# Estimates from a network trained on simulations for possibly hypothetical materials

We ran ML-DFT-r2SCAN on rhombohedral Pd2RhBa (#166) and found that its universal elastic anisotropy (AU) is 1.38. We ran ML-DFT-r2SCAN on cubic ZnGaFeHf (#216) and found that its universal elastic anisotropy (AU) is 2.03. We ran ML-r2SCAN+rVV10 on triclinic C11H14Ag2Cl3NS2 (#2) and found that its universal elastic anisotropy (AU) is 3.1. When triclinic Be2Li3SrS3F3 (#1) is calculated with ML-DFT-r2SCAN, the universal elastic anisotropy (AU) is 0.69. We ran ML-DFT-r2SCAN on ZrTi5N3 (C2/m) and found that its universal elastic anisotropy (AU) is 0.285. When tetragonal Nb3Ge2 (#127) is calculated with ML-DFT-r2SCAN, the universal elastic anisotropy (AU) is 0.204. We ran ML-DFT-r2SCAN on Sc6SbS4 (Cmcm) and found that its universal elastic anisotropy (AU) is 0.57. When MnFe2B (P42/n) is calculated with ML-DFT-r2SCAN, the universal elastic anisotropy (AU) is 0.46. When V3GeTe (Cmcm) is calculated with ML-DFT-r2SCAN, the universal elastic anisotropy (AU) is 0.96. When hexagonal Ru2LaBa3O9 (#194) is calculated with ML-DFT-r2SCAN, the universal elastic anisotropy (AU) is 0.69. We ran ML-DFT-r2SCAN on cubic Ga2Ni6Y3 (#229) and found that its universal elastic anisotropy (AU) is 0.43. We ran ML-DFT-r2SCAN on triclinic Pt2IrGa2In4Nb (#2) and found that its universal elastic anisotropy (AU) is 0.64.